# Predictions of a model fitted to DFT for possibly hypothetical materials (not simulated directly)

With ML-DD-RSH-CAM, we obtain for a vacancy on the As sublattice (V_As) in AlGa2As3 in P1, #1 (remark: further charges may be stable) a transition level above valence band (0/-1) of 1.0 eV.
Calculations on substitutional Al on the C site (Al_C) in C20H16ClNO in P-1, #2 with ML-r2SCAN with HSE06 band edges (remark: further charges may be stable) yield a transition level above valence band (0/-1) of 2.5 eV.
Calculations on H at an interstitial site (H_i) in Ba5Pt2O9 in P321, #150 with ML-r2SCAN with HSE06 band edges (remark: further charges may be stable) yield a transition level above valence band (0/-1) of 2.1 eV.
Calculations on substitutional Sb on the As site (Sb_As) in LaAs2 (lanthanum diarsenide) in P2_1/c, #14 with ML-r2SCAN+rVV10 with HSE06 band edges (remark: further charges may be stable) yield a transition level above valence band (0/-1) of 0.5 eV.
Calculations on a vacancy on the P sublattice (V_P) in ZnGeP2 (zinc germanium diphosphide) in I-42d, #122 with ML-DFT-HSE06 (remark: further charges may be stable) yield a transition level above valence band (0/-1) of 0.9 eV.
Calculations on a vacancy on the Cu sublattice (V_Cu) in Cu8GeS6 in Pna2_1, #33 with ML-r2SCAN with HSE06 band edges (remark: further charges may be stable) yield a transition level above valence band (0/-1) of 0.0 eV.
Calculations on a vacancy on the S sublattice (V_S) in PdThS2 in P3m1, #156 with ML-DD-RSH-CAM (remark: further charges may be stable) yield a transition level above valence band (0/-1) of 1.8 eV.
Calculations on substitutional Pb on the Bi site (Pb_Bi) in BiSbTe3 in P2/m, #10 with ML-r2SCAN+rVV10 with HSE06 band edges (remark: further charges may be stable) yield a transition level above valence band (0/-1) of 0.0 eV.
With ML-DFT-HSE06, we obtain for substitutional N on the S site (N_S) in Ag2CdSiSe2S2 in C2, #5 (remark: further charges may be stable) a transition level above valence band (0/-1) of 0.4 eV.
Calculations on substitutional As on the Se site (As_Se) in AgGaSe2 (silver selenogallate) in I-42d, #122 with ML-DFT-HSE06 (remark: further charges may be stable) yield a transition level above valence band (0/-1) of 0.8 eV.
Calculations on N on O's site in CuNb3O8 in P21/c with ML-r2SCAN with HSE06 band edges (remark: further charges may be stable) yield a transition level above valence band (0/-1) of 0.1 eV.
With ML-DFT-r2SCAN, we obtain for a vacancy on the Ge sublattice (V_Ge) in GeC (germanium carbide) in P6_3mc, #186 (remark: further charges may be stable) a transition level above valence band (0/-1) of 1.5 eV.
Calculations on antisite H on the Cs sublattice (H_Cs) in Cs2PtC18H18Br6 in P-3m1, #164 with ML-r2SCAN+rVV10 with HSE06 band edges (remark: further charges may be stable) yield a transition level above valence band (0/-1) of 1.4 eV.
With ML-r2SCAN+rVV10 with HSE06 band edges, we obtain for substitutional Al on the Sn site (Al_Sn) in SnF4 (stannic fluoride) in I4/mmm, #139 (remark: further charges may be stable) a transition level above valence band (0/-1) of 2.8 eV.
With ML-DD-RSH-CAM, we obtain for Nb on Ta's site in Ca4Ta2O9 in P21/c (remark: further charges may be stable) a transition level above valence band (0/-1) of 5.8 eV.
With ML-DFT-HSE06, we obtain for Mg on Ga's site in GaAl2As3 in Cc (remark: further charges may be stable) a transition level above valence band (0/-1) of 0.0 eV.
With ML-r2SCAN with HSE06 band edges, we obtain for a vacancy on the Sn sublattice (V_Sn) in La3Au3Sn4 in I-43d, #220 (remark: further charges may be stable) a transition level above valence band (0/-1) of 0.4 eV.
Calculations on Te on C's site in C in Fd-3m with ML-DFT-r2SCAN (remark: further charges may be stable) yield a transition level above valence band (0/-1) of 4.4 eV.
With ML-DD-RSH-CAM, we obtain for antisite O on the Mg sublattice (O_Mg) in MgO (magnesium monoxide) in R3m, #160 (remark: further charges may be stable) a transition level above valence band (0/-1) of 4.4 eV.
With ML-r2SCAN with HSE06 band edges, we obtain for substitutional H on the O site (H_O) in La2O2Se (lanthanum oxyselenide) in P-3m1, #164 (remark: further charges may be stable) a transition level above valence band (0/-1) of 2.6 eV.
With ML-r2SCAN+rVV10 with HSE06 band edges, we obtain for Cu vacancy in CuGaTeSe in Cc (remark: further charges may be stable) a transition level above valence band (0/-1) of 0.0 eV.
With ML-r2SCAN with HSE06 band edges, we obtain for a F self-interstitial (F_i) in HgSnF6 in R-3, #148 (remark: further charges may be stable) a transition level above valence band (0/-1) of 1.9 eV.
With ML-DD-RSH-CAM, we obtain for a substitutional Au dopant in tellurium in R-3, No. 148 (remark: further charges may be stable) a transition level above valence band (0/-1) of 0.1 eV.
With ML-DFT-HSE06, we obtain for a vacancy on the O sublattice (V_O) in La2S6O21 in R3m, #160 (remark: further charges may be stable) a transition level above valence band (0/-1) of 4.9 eV.
With ML-DFT-HSE06, we obtain for interstitial H in MgF2 in P42/mnm (remark: further charges may be stable) a transition level above valence band (0/-1) of 7.4 eV.
With ML-r2SCAN with HSE06 band edges, we obtain for substitutional C on the O site (C_O) in AuCl2OF7 in Cm, #8 (remark: further charges may be stable) a transition level above valence band (0/-1) of 3.0 eV.
With ML-r2SCAN with HSE06 band edges, we obtain for a vacancy on the F sublattice (V_F) in cryolite-type trisodium hexafluoroferrate (remark: further charges may be stable) a transition level above valence band (0/-1) of 5.4 eV.
With ML-r2SCAN with HSE06 band edges, we obtain for substitutional Ge on the vanadium site (Ge_V) in LuVO4 (lutetium vanadate) in I4_1/amd, #141 (remark: further charges may be stable) a transition level above valence band (0/-1) of 1.3 eV.
Calculations on substitutional Sn on the As site (Sn_As) in MgAl3As3Te in Pmn2_1, #31 with ML-r2SCAN with HSE06 band edges (remark: further charges may be stable) yield a transition level above valence band (0/-1) of 0.9 eV.
With ML-r2SCAN with HSE06 band edges, we obtain for Cr on Zn's site in Pb2ZnMoO6 in Fm-3m (remark: further charges may be stable) a transition level above valence band (0/-1) of 2.8 eV.
With ML-DFT-HSE06, we obtain for substitutional Br on the S site (Br_S) in NiS2 (nickel disulphide) in Pnnm, #58 (remark: further charges may be stable) a transition level above valence band (0/-1) of 1.2 eV.